Values estimated by a neural network for known or invented materials (not calculations).

Calculations on thulium cobalt sulfide (Tm2Co2S5) (Cc) with ML-r²SCAN+rVV10 yield an average volume per atom of 20 Å³/atom.